Estimates, from a fitted model

ML-estimated thermal conductivity [W m⁻¹ K⁻¹]
Ba2La2HgW2O12, 1.16
Cs3Sb2I6Br3, 0.270
Ca3Hf2C3O13, 2.43
CrGeS3, 3.58
BaFe2S2.65Se0.35, 1.40
GdAsO3, 2.52
NaGaSe2, 1.62
Ca4ErGa3O10, 2.58
KFe4Si3BiS12, 1.24
SrYAgS0.05Te2.95, 0.85
Er6Cd3Ga4O18, 4.26
NaSmF4, 3.86
Ca6SnS8, 2.21
Ga4TeBr9Cl, 0.78
hexagonal Ga0.12In1.88Se3 (P61), 0.97
CsDyHgBi6Se12, 0.373